About these data: all values are estimated by a machine-learned model of the named method and are neither calculated nor measured. Some random noise has been added.

[estimated DFT-HSE06] The binding energy E$_b$ (energy released on pairing) for neutral pair from neutral constituents for the Va$_\text{Ga}$-Fe$_\text{i}$ associate in ZnGaInO$_4$ (P2/m, an ordered alloy) is 7.7 eV.
The table lists the estimated DFT-r2SCAN minimum segregation energy (interface minus semiconductor interior, at the most favourable site) for the Hf_i defect at the buried interface of Al2Si2O7-covered Ge (100) (remark: an idealized interface; a learned potential made the glass) as -5.0 eV.
Result for the Rh2Sb/Si (110) interface with the Mn interstitial (remark: an idealized interface), estimated DFT-r2SCAN level, bulk-to-interface segregation energy: about -2.1 eV.
If you need the energy of segregation (dopant at the optimal interface site minus dopant in the semiconductor) for BaGe (relaxed from COD 2311050) on Si (100) with a substitutional Sn atom at the interface (remark: an idealized interface), estimated DFT-r2SCAN gives about -0.7 eV.
